rhombohedral La2O3 (space group No. 167) / ML-DFT-r2SCAN / average electron effective mass: 0.67 mₑ
triclinic CaZnVSi6O18 (space group No. 1) / ML-r2SCAN+U / average electron effective mass: 31 mₑ